A fitted model's guesses for known or invented materials (not calculations):

Cu2TiTe4 (P-3m1), Te and Cu on each other's sites, charge: 0 / ML-r²SCAN / antisite pair formation energy (nearby sites) 2.05 eV
C17H17N3 (P-1), H and C on each other's sites, charge: 0 / ML-r²SCAN / antisite pair formation energy (nearby sites) 0.68 eV